Approximate values: calculated results with some random noise added.

Note that the approximate HSE06 hybrid DFT metastable (+/0) CTL above the VBM for a S_O center in cubic In₂O₃ is about 0.84 eV.
Property: metastable acceptor ionization energy (0/-); system: the Si_Hf-v_Hf associate in monoclinic HfO₂ (remark: the host may rearrange around Si_Hf–v_Hf(0); Si_Hf–v_Hf can rearrange into a lower defect); approximate r2SCAN meta-GGA value: 1.8 eV.
For the Si_Y-Zr_Y associate in cubic Y₂O₃ (Ia3̄, no. 206), the metastable (+/0) CTL above the VBM at the approximate HSE06 hybrid DFT level of theory is 3.84 eV.
For the Si_N-Hᵢ associate in β-Si₃N₄ (P6₃/m, no. 176), the approximate r2SCAN meta-GGA metastable (2+/+) CTL above the VBM is 1.41 eV.
Question: For a N_O center in monoclinic ordered Hf₀.₅Zr₀.₅O₂ (Pc, no. 7, long-range-ordered alloy) (remark: the host may rearrange around N_O(+7); N_O(+7) may not be converged), what is the metastable (7+/6+) CTL above the VBM in approximate r2SCAN meta-GGA? Answer: -0.10 eV.
The value we adopt for the approximate r2SCAN meta-GGA metastable (+/0) CTL above the VBM of the F_O-Si_Hf associate in monoclinic ordered Hf₀.₅Zr₀.₅O₂ (Pc, no. 7, long-range-ordered alloy) is about 4.28 eV.
In the case of the Ge_Si-P_Si associate in beta-Si₃N₄ (remark: Ge_Si–P_Si(-3) has rearranged away from the named sites; some electrons of Ge_Si–P_Si(-3) may be the host's own), the metastable (2-/3-) CTL above the VBM from approximate r2SCAN meta-GGA is about 3.8 eV.
Approximate HSE06 hybrid DFT puts the metastable (4+/3+) CTL above the VBM for S on O's site next to Sr on Hf's site in monoclinic HfO2 (P21/c) (remark: S_O–Sr_Hf(+4) may not be converged) at about 2.3 eV.
